Estimated by a model fitted to DFT

When interstitial H next to interstitial Ni in zinc-blende GaAs [F-43m] is calculated with ML-estimated HSE06, the binding energy (positive if they attract) (between neutral defects) is 0.71 eV.
We ran ML-predicted HSE06 on B on Si's site next to In on Si's site in SiGe, ordered as zinc blende (the real alloy is random) and found that its binding energy with the Fermi level at the conduction band's bottom is -0.18 eV.